A fitted model's guesses for possibly hypothetical materials.

MoTl6O6 (space group R-3, No. 148) / ML-r²SCAN + SOC / VB spin splitting: 0.00 meV
PdLiCs2Br5 (space group P4/mmm, No. 123) / ML-r²SCAN + SOC / VB spin splitting: 0.00 meV